Task: estimate the ML-r2SCAN+rVV10 result for hexagonal Co (0001) covered by tetragonal TiH2 (101) (remark: this method failed a lab check).
Answer: W_sep 3.2 J/m2

Task: estimate the ML-r²SCAN result for a-Ge0.64La0.19Ti0.17O1.905 (remark: a learned potential made the glass).
Answer: energy of formation -2.6 eV per atom

Task: estimate the ML-r²SCAN result for an isolated Ag solute atom in bct In.
Answer: heat of solution with respect to the pure elemental solute 0.3 eV

Q: What does ML-r2SCANh give for LaAgMo2O8 (space group I-4)?
A: The ε(0) is 14.